These calculated values have been blurred a little, so none is exact.

Within the approximate r²SCAN approximation, the energy to transfer the dopant from the In0.25Ga0.75N interior to the interface for Zn in place of Ga or In at the interface of In0.25Ga0.75N on GaN(0001) (2.85×10¹⁴ per cm²) takes the value about 0.1 eV.
Approximate r²SCAN predicts the energy to transfer the dopant from the Si0.5Ge0.5 interior to the interface for an interstitial copper impurity at the film-substrate interface of Si0.5Ge0.5 on Si(111) (0.65×10¹⁴ atoms/cm²) (remark: another sort of site lies lower; the alloy is an ordered stand-in) to be -0.30 eV.
Note on Te in place of P at the interface of In0.5Al0.5P on In0.5Ga0.5P(001) (0.78×10¹⁴ per cm²): energy to transfer the dopant from the In0.5Al0.5P interior to the interface with approximate r²SCAN is -0.1 eV.
Approximate r²SCAN | Te substituting for Ge or Si at the interface between Si0.5Ge0.5 and the Ge(001) substrate (1.55×10¹⁴ atoms/cm²) (remark: the alloy is an ordered stand-in) | E_seg (from bulk Ge) | -0.2 eV
The approximate HSE prediction for the energy to transfer the dopant from the Al0.25Ga0.75N interior to the interface of the Be-on-Al or Be-on-Ga substitutional defect at the interface of Al0.25Ga0.75N on (0001) GaN (2.85×10¹⁴ atoms/cm²) is -0.1 eV.
Result for nitrogen replacing germanium or silicon at the interface between the Ge layer and the Si0.25Ge0.75(001) substrate (1.59×10¹⁴ atoms/cm²) (remark: another sort of site lies lower; the alloy is an ordered stand-in), approximate r²SCAN level, energy to transfer the dopant from the Si0.25Ge0.75 interior to the interface: 0.0 eV.
Property: E_seg (from bulk Si); system: an interstitial sodium impurity at the film-substrate interface of Si0.5Ge0.5 on Si(110) (1.19×10¹⁴ atoms/cm²) (remark: the alloy is an ordered stand-in); approximate HSE value: -0.25 eV.
Next is Si_Ge at the GaAs/Ge(001) heterointerface (0.78×10¹⁴ atoms/cm²), where approximate r²SCAN puts the E_seg (from bulk Ge) at about -0.14 eV.
For reference, the approximate r²SCAN energy to transfer the dopant from the InP interior to the interface for the Ga-on-Al or Ga-on-In substitutional defect at the interface of In0.5Al0.5As on (001) InP (0.72×10¹⁴ atoms/cm²) is about -0.04 eV.
If approximate r²SCAN is used for the Be-on-Al or Be-on-Ga substitutional defect at the interface of Al0.5Ga0.5As on (001) GaAs (1.56×10¹⁴ atoms/cm²), the resulting energy to transfer the dopant from the Al0.5Ga0.5As interior to the interface is about -0.1 eV.
Using approximate HSE, we find that the energy to transfer the dopant from the Al0.25Ga0.75N interior to the interface for As_N at the Al0.25Ga0.75N/GaN(0001) interface (2.85×10¹⁴ atoms/cm²) is about -0.33 eV.
Density functional theory with approximate r²SCAN puts the energy to transfer the dopant from the In0.25Ga0.75As interior to the interface for the Zn-on-Ga or Zn-on-In substitutional defect at the interface of In0.25Ga0.75As on (001) GaAs (0.78×10¹⁴ atoms/cm²) at about 0.03 eV.
Question: For Te in place of Ge or Si at the interface of Si0.5Ge0.5 on Si(110) (1.19×10¹⁴ per cm²) (remark: the alloy is an ordered stand-in), what is the E_seg (from bulk Si) in approximate r²SCAN? Answer: 0.0 eV.
The approximate r²SCAN energy to transfer the dopant from the GaN interior to the interface for the chlorine interstitial at the interface between AlN and the GaN(0001) substrate (2.85×10¹⁴ atoms/cm²) is -0.24 eV.
For the energy to transfer the dopant from the GaN interior to the interface for the fluorine interstitial at the interface between Al0.25Ga0.75N and the GaN(0001) substrate (0.95×10¹⁴ atoms/cm²), the approximate r²SCAN value is -0.21 eV.
